Machine-learning estimates, not calculations

Formula & Method & Remark & Work of separation (WoS) [J/m^2] \\
\hline
6H SiC(0001)A with a cubic GaN(111)A overlayer & ML-r2SCAN+rVV10 & - & 3.9 \\
MgSiAs$_{2}$(001) with a MnPt(001) overlayer & ML-r2SCAN+rVV10 & this method failed a lab check: work of separation & 2.37 \\
Sb$_{2}$Te$_{3}$(0001) with a CaF$_{2}$(110) overlayer & ML-r2SCAN+rVV10 & - & 0.27 \\
Sb$_{2}$AsS$_{2}$(20-1) with a BaAgP(11-20) overlayer & ML-r2SCAN+rVV10 & - & 0.75 \\
Pnma Nb2C(100) on Fm-3m HfC(100) & ML-r2SCAN+rVV10 & - & 2.55 \\
R-3 MgPdF6(01-12) on P-31m BaSb2O6(10-11) & ML-r2SCAN+rVV10 & - & 0.74 \\
Mo$_{2}$N(001) with a Cr(110) overlayer & ML-r2SCAN+rVV10 & - & 3.88 \\
CuSe$_{2}$(010) with a Hf$_{3}$Si$_{2}$(100) overlayer & ML-r2SCAN+rVV10 & - & 3.68 \\